Rough figures, taken from calculations and perturbed at random

Calculations on a tin atom occupying a gallium lattice site next to a hydrogen interstitial defect in zinc-blende GaAs with approximate HSE06 yield a pair binding energy (positive means attraction) for Sn(Ga)[+1] + H(i)[-1] -> (Sn(Ga)-H(i))[0] of 0.9 eV.
With approximate HSE06, we obtain for argon interstitial migration in bixbyite Sc2O3 (net charge 0) an Em (3D) of 2.95 eV.
With approximate HSE06, we obtain for F on O's site next to a vacancy of N in Si2N2O (Cmc21) (remark: F_O–v_N can rearrange into a lower defect; v_N can rearrange into a lower defect) a pair binding energy (positive means attraction) for n-type limit, EF = Ec of -0.27 eV.
Calculations on a silicon atom occupying an arsenic lattice site next to a boron vacancy in c-BAs with approximate HSE06 yield a pair binding energy (positive means attraction) for Si(As)[-1] + V(B)[-1] -> (Si(As)-V(B))[-2] of 0.53 eV.
With approximate HSE06, we obtain for a fluorine atom occupying an oxygen lattice site next to a sulfur atom occupying an oxygen lattice site in α-quartz SiO2 (remark: F_O–S_O(+1) has rearranged away from the named sites; the host may rearrange around F_O–S_O(+2)) a charge-state transition level (+2/+1) referenced to the VBM of 0.33 eV.
Calculations on Mn on Ga's site next to Sn on Ga's site in wurtzite GaN (P63mc) with approximate HSE06 yield a pair binding energy (positive means attraction) for Mn(Ga)[+1] + Sn(Ga)[+1] -> (Mn(Ga)-Sn(Ga))[+2] of -0.6 eV.
Calculations on F migration by the interstitial mechanism in Ga2O3 (C2/m) (β-phase, charge +1) with approximate r2SCAN (remark: The lowest form's or the saddle's largest moves, in the smaller cell and then in HSE06, add up to over 0.8 Å, so HSE06's value is less sure; At the highest saddle the closed shell isn't the lowest electronic state) yield an Em along [0 1 0] of 0.78 eV.
With approximate HSE06, we obtain for Ti on Si's site next to a vacancy of Si in 4H-SiC (P63mc) (remark: Ti_Si–v_Si can rearrange into a lower defect; v_Si can rearrange into a lower defect) a pair binding energy (positive means attraction) for Ti(Si)[0] + V(Si)[-3] -> (Ti(Si)-V(Si))[-3] of 0.32 eV.